the Y$_{2}$Cd$_{3}$Sn$_{3}$ (021) surface (Pmmm) was studied in ML-r2SCAN+rVV10, where its work function equals 3.9 eV.